Approximate values: calculated results with some random noise added.

If you need the valence band step from the substrate to the film for a ZnSe (110) (F-43m)/NdRhO3 (001) (Pnma) junction (remark: 4f levels left out), approximate r2SCAN+rVV10 with HSE06 band edges gives -0.20 eV.
Modelling the P-doped Ir Σ19(331) grain boundary (interstitial site 1) with approximate r2SCAN (VASP, on a learned potential's structure, coarse mesh), one finds that the mean segregation energy ΔE_seg per point defect is -2.32 eV.
Q: What is the approximate r2SCAN meta-GGA ΔE_m for 3D migration for Zr_i migration in bixbyite scandium(III) oxide (charge state +2)? A: 1.66 eV.
For the Ca_Ga-V_O associate in beta-gallia (C2/m, no. 12), we find the approximate r2SCAN meta-GGA E_b (> 0 is attractive) for Ca_Ga^{1+} + V_O^{2+} → (Ca_Ga–V_O)^{3+} to be about 0.80 eV.
According to approximate r2SCAN meta-GGA, the vacancy formation energy (E_vf) for migration of the Zn_Pt–V_Pt pair in platinum equals about 0.61 eV.
The partition energy E_part (in Al0.5Ga0.5As − in GaAs) that approximate HSE06 hybrid DFT assigns to Be incorporated on Al or Ga sites at the Al0.5Ga0.5As/GaAs(001) heterojunction interface (1.56 x 10^14 cm^-2) is 0.0 eV.
Estimated metastable (0/1−) CTL below the CBM for the B_Si-H_i associate in β-silicon nitride (approximate HSE06 hybrid DFT): about 0.42 eV.
As for In_Si in the film at the a-Ti0.50Si0.50/Si interface (wide sample 6, site 10, coordination: 5 Ti, 3 Si), the ΔSBH for electrons with approximate r2SCAN (Ansatz, unrelaxed, spin orbit: False) comes out at about 0.07 eV.
For Sb_Ge at the GaAs/Ge(110) heterointerface (1.46 x 10^14 cm^-2), the interface segregation energy E_seg with respect to bulk Ge at the approximate r2SCAN meta-GGA level of theory is -0.02 eV.
Evaluating the (0/1−) CTL above the VBM for the Si_Al-V_Al associate in theta-aluminium oxide (C2/m, no. 12) (remark: the host may rearrange around Si_Al–v_Al(0); the host may rearrange around Si_Al–v_Al(-1)) with approximate r2SCAN meta-GGA gives about 0.60 eV.
The approximate HSE06 hybrid DFT E_b (> 0 is attractive) for neutral pair from neutral constituents for the Ge_Al-Si_Al associate in corundum (aluminium oxide) is about 2.69 eV.
